Surrogate-model predictions

ML-predicted r²SCAN+rVV10 run on P63/mmc Pm(0001) on Pm-3m NiAl(110) finished: W_sep = 2.82 J/m^2
ML-predicted r²SCAN+rVV10 run on film of Ti(0001) on fluorite-type CeO2(110) (remark: this method failed a lab check: a work of adhesion's change between two substrates) finished: W_sep = 3.68 J/m^2
ML-predicted r²SCAN+rVV10 run on Pnma MoGe2(001) on I41/amd CaCrO4(100) (remark: this method failed a lab check: work of separation) finished: W_sep = 1.52 J/m^2
ML-predicted r²SCAN+rVV10 run on body-centered tetragonal In(001)/tetragonal Ti4O5(100) finished: W_sep = 1.46 J/m^2